{"formula": "Ca3Rh2B3 (calcium rhodium boride)", "sg": "Pnma, orthorhombic", "xc": "ML-r2SCAN meta-GGA", "elastic constant (C11) [GPa]": 122}